# Predictions of a model fitted to DFT

1. tetragonal NpO<sub>6</sub>PbSc [P4<sub>2</sub>nm]: ML-r2SCAN ab-plane hole mass 6.1 mₑ